Machine-learning estimates, not calculations

{"compound": "monoclinic Ga₂O₃", "system": "(Si_Ga–Si_Ga) defect complex", "method": "ML-estimated hybrid DFT (HSE06)", "binding energy (positive if they attract) (between neutral defects) [eV]": -0.3}
{"compound": "β-Si₃N₄", "space_group": "#176", "system": "(Mnᵢ–O_N) defect complex", "method": "ML-estimated hybrid DFT (HSE06)", "remark": "shallow levels aren't counted", "transition level above valence band (-2/-3) [eV]": 5.49}
{"compound": "hexagonal La2O3", "space_group": "P-3m1", "system": "vacancy of La next to interstitial Co", "method": "surrogate hybrid DFT (HSE06)", "remark": "shallow levels aren't counted", "transition level below conduction band (+2/0) [eV]": 4.17}
{"compound": "wurtzite BeO", "space_group": "#186", "system": "(F_O–Cd_Be) defect complex", "method": "ML-estimated hybrid DFT (HSE06)", "binding energy (positive if they attract) (Cd_Be(-2) + F_O(-1) → Cd_Be–F_O(-3)) [eV]": 2.31}